Estimates for ideal, clean interfaces

Compound; Functional; Ideal work of separation (W_sep) [J/m^2]
Fm-3m BaO(100) on P-3m1 Mg3Sb2(0001); estimated r2SCAN+rVV10; 1.2